Properties predicted by machine learning for real and hypothetical materials.

[ML-HSE06 + SOC] GaAs1−xPx (x = 0.0625)/InxAl1−xAs (x = 0.8125) heterostructure, (001) orientation, at the in-plane lattice constant of In0.25Al0.75As: estimated second layer's gap = 0.79 eV
[ML-HSE06 + SOC] ZnxMg1−xSe (x = 0.3125)/In0.5625Al0.4375P0.625Sb0.375 heterostructure, (001) orientation, at the in-plane lattice constant of In0.555Ga0.445As: estimated second layer's gap = 1.42 eV
[ML-HSE06 + SOC] GaP/ZnSe heterostructure, (110) orientation, at the in-plane lattice constant of Si: estimated second layer's gap = 2.04 eV
[ML-HSE06 + SOC] In0.0625Ga0.9375As0.625P0.375/InxAl1−xP (x = 0.5) heterostructure, (001) orientation, at the in-plane lattice constant of InP: estimated second layer's gap = 1.80 eV
[ML-HSE06 + SOC] InxAl1−xAs (x = 0.875)/In0.1875Al0.75Ga0.0625As0.125Sb0.875 heterostructure, (001) orientation, at the in-plane lattice constant of InP: estimated second layer's gap = 1.00 eV
[ML-HSE06 + SOC] Al0.6875Ga0.3125As0.5P0.5/AlP on GaAs(001): estimated second layer's gap = 1.88 eV
[ML-HSE06 + SOC] In0.25Al0.625Ga0.125N/InxAl1−xN (x = 0.25) heterostructure, (0001) orientation, at the in-plane lattice constant of AlN: estimated second layer's gap = 3.34 eV
[ML-HSE06 + SOC] In0.1875Ga0.8125P/In0.0625Al0.25Ga0.6875As on GaAs(001): estimated second layer's gap = 1.55 eV